crystal & space group & method & magnon bandwidth [meV] \\
\hline
barium ruthenium tantalum oxide (Ba$_{2}$RuTaO$_{6}$) & Fm-3m & ML-r²SCAN & 209 \\